Machine-learning estimates, not calculations

estimated r²SCAN+rVV10 run on Fddd TiGe2(111) with a Pm-3m TbZn(100) overlayer finished: interface separation energy = 2.83 J/m²
estimated r²SCAN+rVV10 run on P-3m1 Ta2C(0001) with an I4/mmm MoSi2(101) overlayer finished: interface separation energy = 4.98 J/m²
estimated r²SCAN+rVV10 run on 6H SiC(0001)B with a P6_3/mmc Ti3SiC2(0001) overlayer (remark: this method failed a lab check: work of separation) finished: interface separation energy = 6.31 J/m²
estimated r²SCAN+rVV10 run on Pnnm NiSb2(101) on Pa-3 MgSe2(110) (remark: this method failed a lab check: work of separation) finished: interface separation energy = 0.71 J/m²
estimated r²SCAN+rVV10 run on R-3c InBO3(10-14) with a Fm-3m NdS(100) overlayer (remark: this method failed a lab check: work of separation) finished: interface separation energy = 1.59 J/m²
estimated r²SCAN+rVV10 run on I4/mmm Ba2PbO4(001) with a P6_3/mmc AuSn(10-11) overlayer (remark: this method failed a lab check: work of separation) finished: interface separation energy = 1.24 J/m²
estimated r²SCAN+rVV10 run on Pm-3m TbMg(100) on R-3 MnTiO3(01-12) (remark: this method failed a lab check: work of separation) finished: interface separation energy = 3.14 J/m²
estimated r²SCAN+rVV10 run on R-3m Ca2AsI(10-14) with a Pm-3m BaMoO3(100) overlayer (remark: this method failed a lab check: work of separation) finished: interface separation energy = 1.06 J/m²
estimated r²SCAN+rVV10 run on Pm-3m ZrRu(100) with a Cmcm ZrGe2(021) overlayer finished: interface separation energy = 3.92 J/m²
estimated r²SCAN+rVV10 run on R-3m Bi2Te3(0001) with a Pm-3m TaIr3(110) overlayer (remark: this method failed a lab check: work of separation) finished: interface separation energy = 2.24 J/m²
estimated r²SCAN+rVV10 run on I4_1/amd CaCrO4(110) with a Fd-3m YRh2(111) overlayer (remark: this method failed a lab check: work of separation) finished: interface separation energy = 1.77 J/m²
estimated r²SCAN+rVV10 run on K(110)–zinc blende-type BN(110) interface (remark: this method failed its lab check) finished: work of interfacial separation per unit area = 0.91 J/m²
estimated r²SCAN+rVV10 run on R-3m KErS2(0001) on P21/m Zn3Mo2O9(001) finished: interface separation energy = 0.59 J/m²
estimated r²SCAN+rVV10 run on Pm-3m TmAu(111) with a P2_1/c MoO2(100) overlayer finished: interface separation energy = 2.72 J/m²
estimated r²SCAN+rVV10 run on Cmcm ZrSi(010) with a Fd-3m LaRh2(100) overlayer finished: interface separation energy = 3.72 J/m²
estimated r²SCAN+rVV10 run on Fd-3m Ti2C(111) with a P6_3/mmc Nb4AlC3(0001) overlayer finished: interface separation energy = 5.62 J/m²
estimated r²SCAN+rVV10 run on P6/mmm NbAu2(10-11) on Pm-3m FeRh(100) finished: interface separation energy = 3.81 J/m²
estimated r²SCAN+rVV10 run on P-3m1 CaCd2P2(0001) with an I-42d AgGaTe2(110) overlayer finished: interface separation energy = 0.47 J/m²
estimated r²SCAN+rVV10 run on Pnma CaSnO3(001) with a Pnma LaCrO3(100) overlayer finished: interface separation energy = 3.25 J/m²
estimated r²SCAN+rVV10 run on I4/mcm Zr2Ni(110) with a Fm-3m PmPo(100) overlayer finished: interface separation energy = 2.12 J/m²
estimated r²SCAN+rVV10 run on P-6m2 WC(10-10) with a Fm-3m Co2FeGa(100) overlayer finished: interface separation energy = 5.26 J/m²
estimated r²SCAN+rVV10 run on Fm-3m YSe(100) on Pa-3 CoS2(100) finished: interface separation energy = 2.47 J/m²
estimated r²SCAN+rVV10 run on Fd-3m C(110) on I-42d SiO2(001) finished: interface separation energy = 2.26 J/m²
estimated r²SCAN+rVV10 run on I41md NbP(001) on P4/mmm CoPt(001) finished: interface separation energy = 4.23 J/m²
estimated r²SCAN+rVV10 run on P4/mbm V3B2(100) on Ima2 Ba2In2O5(100) (remark: this method failed a lab check: work of separation) finished: interface separation energy = 5.07 J/m²
estimated r²SCAN+rVV10 run on I4/mcm BaTe2(100) with a R-3m Sb(0001) overlayer (remark: this method failed a lab check: work of separation) finished: interface separation energy = 0.42 J/m²
estimated r²SCAN+rVV10 run on P6_3/mcm Zr5Al3C(10-10) with an I4/mcm Mo5Si3(110) overlayer finished: interface separation energy = 3.68 J/m²
estimated r²SCAN+rVV10 run on P6/mmm AlB2(0001) on P63mc BeO(0001)A (remark: this method failed a lab check: work of separation) finished: interface separation energy = 2.45 J/m²
estimated r²SCAN+rVV10 run on Fm-3m NdS(100) with a P6_3/mmc NbSe2(0001) overlayer finished: interface separation energy = 1.28 J/m²
estimated r²SCAN+rVV10 run on C2/m TaAs2(20-1) on Pnma SrCaSi(100) (remark: this method failed a lab check: work of separation) finished: interface separation energy = 1.44 J/m²
estimated r²SCAN+rVV10 run on Sn(100)–CaSnO3(001) interface (remark: this method failed a lab check: a work of adhesion's change between two substrates) finished: work of interfacial separation per unit area = 1.01 J/m²
estimated r²SCAN+rVV10 run on P42/mnm TiO2(110) on P42/mnm MgH2(100) finished: interface separation energy = 1.01 J/m²